Estimated by a model fitted to DFT

| crystal | case | method | binding energy (positive if they attract) (Fermi level at the conduction band's bottom) [eV] |
|---|---|---|---|
| monoclinic HfO2 | Br_O-Nb_Hf pair | surrogate HSE06 | 0.63 |